Q: What does ML-r2SCAN+rVV10 with HSE06 band edges give for cubic LaN (100) contacted by bcc V (100) (remark: this method failed a lab check)?
A: The Ec − EF at the interface is -0.52 eV.

Q: What does ML-r2SCAN+rVV10 with HSE06 band edges give for ScInO3 (100) (Pnma) contacted by hexagonal Tb (0001) (remark: this method failed a lab check; 4f levels left out)?
A: The Ec − EF at the interface is 0.54 eV.

Q: What does ML-r2SCAN+rVV10 with HSE06 band edges give for Ruddlesden-Popper Ba2ZrS4 (001) contacted by hexagonal LaGa2 (0001) (remark: this method failed a lab check)?
A: The Ec − EF at the interface is -0.95 eV.

Q: What does ML-r2SCAN+rVV10 with HSE06 band edges give for tetragonal CuGaSe2 (110) contacted by cubic YMg (110) (remark: this method failed a lab check)?
A: The Ec − EF at the interface is 0.17 eV.